Q: What does ML-r2SCAN+rVV10 give for the Bi–Cd antisite pair in SrCdBi$_{2}$ (I4/mmm, no. 139) (charge: 0)?
A: The energy to exchange two nearby atoms is 1.9 eV.

Q: What does ML-r2SCAN give for the (11-20) face of PdSi$_{15}$C$_{16}$ (P3m1, no. 156)?
A: The ionization energy is 5.3 eV.